# ML estimates (not simulated directly)

ML-DFT-r2SCAN run on Zr₃In₃Ga₈Co₆ (111) surface (space group P1̄) finished: surface energy = 1.38 J/m²